Crystal & Space group & Case & Method & Heat of solution from its element [eV] \\
\hline
Si & #229 & single rhodium impurity atom & ML-r2SCAN & -1.16 \\
Hg & #225 & single aluminum impurity atom & ML-r2SCAN & 0.29 \\